A fitted model's guesses for possibly hypothetical materials:

Crystal  Space group  System  Functional  Remark  Result
ScGaP2S6 homobilayer  -  -  ML-r²SCAN+rVV10  this method failed a lab check  work of separation 0.235 J/m²
Zr4Mn5FeRu2  I-4m2  -  ML-r²SCAN  -  formation energy -0.23 eV per atom
ZnMnF4  Pnc2, No. 30  -  ML-r²SCAN+U  -  hole mass 9.9 m_e
MgV2O6  Pbcn, No. 60  erbium dopant on a vanadium site (Er_V)  ML-HSE06  further charges may be stable; 4f levels left out  transition level above valence band (+1/0) 0.78 eV